Machine-learning estimates, not calculations

Calculations on the hexagonal Co(0001)/tetragonal BaNb<sub>4</sub>O<sub>6</sub>(001) interface with ML-r2SCAN+rVV10 yield a work of separation of 1.76 J/m².
With ML-r2SCAN+rVV10, we obtain for the hexagonal NbSe<sub>2</sub>(0001)/hexagonal PtSn(10-11) interface a work of separation of 1.22 J/m².
With ML-r2SCAN+rVV10, we obtain for the monoclinic TaS<sub>3</sub>(10-2)/orthorhombic ScAlN<sub>2</sub>(010) [wurtzite (10-10)] interface (remark: this method failed a lab check: work of separation) a work of separation of 1.3 J/m².
Calculations on the 3C-Ag(111)/tetragonal Sn(110) interface with ML-r2SCAN+rVV10 yield a work of separation of 1.61 J/m².
With ML-r2SCAN+rVV10, we obtain for Pnma Pd3B(010) on P63/mmc Re(0001) a work of separation of 3.98 J/m².
Calculations on the hexagonal V<sub>2</sub>AlC(0001)/hexagonal La(0001) interface with ML-r2SCAN+rVV10 yield a work of separation of 3.14 J/m².
Calculations on the face-centered cubic Au(100)/monoclinic Ag<sub>2</sub>SiS<sub>3</sub>(001) interface with ML-r2SCAN+rVV10 (remark: this method failed a lab check: work of separation) yield a work of separation of 1.03 J/m².
With ML-r2SCAN+rVV10, we obtain for I4/mmm NbPd3(101) on I4/mcm W5Si3(101) a work of separation of 4.78 J/m².